Estimated by a model fitted to DFT

{"formula": "rutile RuO2(101)/orthorhombic Cu3Sn(021) interface", "xc": "surrogate r2SCAN+rVV10", "work of separation W_sep [J m⁻²]": 1.47}